Properties predicted by machine learning for materials that may not exist (not calculations)

ML-DFT-r2SCAN gives monoclinic Rb₂BrClF₈ in C2, #5 (remark: without LO-TO splitting) an ω_max(Γ) of 636 cm-1.
ML-r2SCAN+rVV10 gives tetragonal CaSnTeSe in P4/nmm, #129 (remark: without LO-TO splitting) an ω_max(Γ) of 190 cm-1.
ML-r2SCAN+U gives orthorhombic MnRuO₄ in Cmcm, #63 (remark: without LO-TO splitting) an ω_max(Γ) of 747 cm-1.
ML-r2SCAN+U gives tetragonal LaZr₂W₅N₄O₁₆ in P4̄2m, #111 (remark: without LO-TO splitting) an ω_max(Γ) of 1034 cm-1.
ML-DFT-r2SCAN gives monoclinic CsRbSiTe₃ in P2₁/c, #14 (remark: without LO-TO splitting) an ω_max(Γ) of 394 cm-1.
ML-r2SCAN+rVV10 gives rhombohedral SnMnTeSe in R3m, #160 (remark: without LO-TO splitting) an ω_max(Γ) of 187 cm-1.
ML-DFT-r2SCAN predicts that trigonal Co₃NiSn₆ in P3̄m1, #164 (remark: without LO-TO splitting) has an ω_max(Γ) of 248 cm-1.
ML-DFT-r2SCAN predicts that orthorhombic YAgS₂ in Pnma, #62 (remark: without LO-TO splitting) has an ω_max(Γ) of 345 cm-1.
ML-r2SCAN+rVV10 gives ZrNiSn in F-43m (remark: without LO-TO splitting) an ω_max(Γ) of 225 cm-1.
ML-DFT-r2SCAN gives monoclinic Sr₂Ag₂S₃ in C2/m, #12 (remark: without LO-TO splitting) an ω_max(Γ) of 281 cm-1.
ML-DFT-r2SCAN gives Ba4SrMgSeO10 in I-4m2 (remark: without LO-TO splitting) an ω_max(Γ) of 776 cm-1.
ML-DFT-r2SCAN gives Ga2SiSe in I-42d (remark: without LO-TO splitting) an ω_max(Γ) of 407 cm-1.
ML-DFT-HSE06 gives triclinic K₂Hf₃O₆(O₂) in P1̄, #2 (remark: without LO-TO splitting) an ω_max(Γ) of 956 cm-1.
ML-r2SCANh gives cubic HfSb₁₂O₂₀ in I23, #197 (remark: without LO-TO splitting) an ω_max(Γ) of 753 cm-1.
ML-DFT-r2SCAN predicts that monoclinic Sc₂CdHgTe₂Se₃ in C2/m, #12 (remark: without LO-TO splitting) has an ω_max(Γ) of 254 cm-1.
ML-r2SCAN+U predicts that monoclinic Mn₂Ni₃O₉ in P2₁, #4 (remark: without LO-TO splitting) has an ω_max(Γ) of 752 cm-1.